* orthorhombic InGaSb$_2$ (Pna2$_1$, orthorhombic), (110) surface: ML-r²SCAN ionization energy 4.7 eV
* monoclinic Ca$_3$Pd$_4$In$_2$ (C2/m, monoclinic), single In ↔ Pd site swap, charge: 0: ML-r²SCAN energy to exchange two nearby atoms 0.8 eV